compound  space group  theory  bulk modulus B [GPa]
Ta4MnAl7  R-3m  ML-r²SCAN  160